Surrogate-model predictions

formula & method & remark & work of separation [J/m²] \\
\hline
film of WTe2(001) on V3B2(100) & ML-predicted r2SCAN+rVV10 & - & 1.6 \\
film of Zr(10-11) on Mg2SiO4(100) & ML-predicted r2SCAN+rVV10 & this method failed a lab check: work of separation & 1.4 \\
film of Nb3Si2(100) on LaOF(101) & ML-predicted r2SCAN+rVV10 & this method failed a lab check: work of separation & 1.3 \\
film of Sr2Nb2O7(010) on LaSF(001) & ML-predicted r2SCAN+rVV10 & - & 0.4 \\
film of hexagonal NbN(10-12) on HfTe3(001) & ML-predicted r2SCAN+rVV10 & - & 1.9 \\
Fd-3m LaRu2(100) on Cmcm NaAlF4(010) & ML-predicted r2SCAN+rVV10 & this method failed a lab check: work of separation & 0.7 \\
film of MoP(0001) on Ca3SnO(110) & ML-predicted r2SCAN+rVV10 & this method failed a lab check: work of separation & 1.7 \\
P63mc AlN(0001)A on 6H SiC(0001)B & ML-predicted r2SCAN+rVV10 & - & 7.3 \\
Ag(001)–PtSi(210) interface & ML-predicted r2SCAN+rVV10 & this method has passed no lab check, and failed one on pairs that react & 2 \\
Cr(110) on TiSi(001) (FeB structure) & ML-predicted r2SCAN+rVV10 & this method has passed no lab check, and failed one on pairs that react & 3.6 \\
film of Zr2InN(0001) on SrTl(111) & ML-predicted r2SCAN+rVV10 & - & 2.5 \\
film of tetragonal GeO2(110) on zinc-blende BN(110) & ML-predicted r2SCAN+rVV10 & - & 0.3 \\
film of V3B2(201) on MnSb(10-10) & ML-predicted r2SCAN+rVV10 & - & 3.1 \\
film of YMg(100) on ZrC(100) & ML-predicted r2SCAN+rVV10 & - & 2.2 \\
film of Si(111) on RbErO2(10-14) & ML-predicted r2SCAN+rVV10 & - & 1.3 \\
film of KSmS2(0001) on cubic HfO2(111) & ML-predicted r2SCAN+rVV10 & - & 0.3 \\